{"formula": "Zn(0001)/arsenene monolayer contact", "xc": "ML-r2SCAN+rVV10 with HSE06 band edges", "remark": "this method failed a lab check", "electron barrier height [eV]": 0.64}
{"formula": "Cd(0001)/GeSe monolayer contact", "xc": "ML-r2SCAN+rVV10 with HSE06 band edges", "remark": "this method failed a lab check", "electron barrier height [eV]": 0.67}
{"formula": "W(110)/Bi2Se3 monolayer contact", "xc": "ML-r2SCAN+rVV10 with HSE06 band edges", "remark": "this method failed a lab check", "electron barrier height [eV]": -0.43}
{"formula": "PdTe2/HfSe2 monolayer contact", "xc": "ML-r2SCAN+rVV10 with HSE06 band edges", "remark": "this method failed a lab check", "electron barrier height [eV]": 0.27}
{"formula": "Zn(10-10)/WSi2N4 monolayer contact", "xc": "ML-r2SCAN+rVV10 with HSE06 band edges", "remark": "this method failed a lab check", "electron barrier height [eV]": 1.17}
{"formula": "monolayer phosphorene on Mo(100)", "xc": "ML-r2SCAN+rVV10 with HSE06 band edges", "remark": "this method failed a lab check", "electron barrier height [eV]": 0.83}
{"formula": "Ru(11-20)/WSi2N4 monolayer contact", "xc": "ML-r2SCAN+rVV10 with HSE06 band edges", "remark": "this method failed a lab check", "electron barrier height [eV]": 0.57}
{"formula": "TiC(100)/WSi2N4 monolayer contact", "xc": "ML-r2SCAN+rVV10 with HSE06 band edges", "remark": "this method failed a lab check", "electron barrier height [eV]": 1.39}